Estimates, from a fitted model

For each compound: ML-estimated bandgap [electron volts]; ML-estimated highest zone-center phonon frequency [THz]; ML-estimated nanoindentation hardness [GPa]; ML-estimated Young's modulus [GPa]; ML-estimated formation enthalpy [eV/atom]
Bi(InSe2)3 | 1.2 6.6 1.46 40.9 -0.50
Cd0.89Zn0.11S | 2.5 9.4 1.33 51 -0.8
NaPrSe2 | 2.8 5.3 1.69 58 -1.9
trigonal Ti0.8In0.2Se2 (P-3m1, no. 164) | 0.17 9.3 1.86 54 -1.1
Ga2Se0.42Te2.58 (F-43m) | 1.1 7.7 2.53 46.8 -0.56
Sn0.9Na0.1S | 1.3 8.6 0.95 40.4 -0.54
Sr2HoSbS1.5O4.5 | 2.8 22 4.41 89 -2.7
Ag2HgSiTe4 | 0.9 11 1.37 35.9 -0.14